Estimates from a network trained on simulations for real and hypothetical materials (not simulated directly).

[ML-r2SCAN] Cs2PaS6Sc2 (C2/m, monoclinic): average acoustic velocity = 2.5 km/s